Rough figures, taken from calculations and perturbed at random.

In this work, the top of the highest hop in which the guest moves for diffusion of cobalt-site rhenium via cobalt vacancies in hcp cobalt at the approximate r²SCAN level is about 1.1 eV.
Property: unrelaxed work of separation; system: a Ba₃W electrode on a-Al₂O₃ (remark: a learned potential made the glass); approximate r²SCAN value: about 1.98 J/m².
For a Sc_Zr-N_O pair in monoclinic zirconium dioxide (remark: N_O–Sc_Zr(0) is lower with its parts further apart), the metastable transition level above valence band (+1/0) expected from approximate r²SCAN is 1.73 eV.
If approximate r²SCAN is used for a N_O-F_O pair in rutile stannic oxide (P4₂/mnm), the resulting lowest energy found relative to the nearest pair (charge 0, 4.71 Å apart) is about 0.60 eV.
